Approximate values from a learned model for known or invented materials (not calculations)

At the ML-r²SCAN+U level, MgCo2F6 (magnesium cobalt fluoride) (No. 146) shows a transverse elastic wave velocity v_t of 2.9 km/s.
According to ML-r²SCAN, intermetallic Ti2VCo (No. 123) has a transverse elastic wave velocity v_t of 3.3 km/s.